Within ML-r2SCAN, RbCuTe (space group No. 198) is found to have a formation energy of -0.57 eV/atom.
KHoSiS4 (space group No. 4) was studied in ML-r2SCAN and r2SCAN+rVV10, where its static dielectric constant equals 9.2.
Within ML-r2SCAN+rVV10, amorphous Te47Ga31As22 oxide (remark: a learned potential made the glass) is found to have a density of 5.05 g/cm³.
C on O's site in Bi2Mo3O12 (space group P21/c) was studied in ML-r2SCAN with HSE06 band edges (remark: further charges may be stable), where its transition level above valence band (0/-1) equals 2.53 eV.